ML-r2SCAN+rVV10 gives Au2 O15 S4 (No. 1) a hole effective mass of 14.8 m_0. ML-DFT (r2SCAN) predicts that an isolated La solute atom in calcium (Ca) (No. 139) has a solution energy E_sol (elemental solute reference) of 0.54 eV.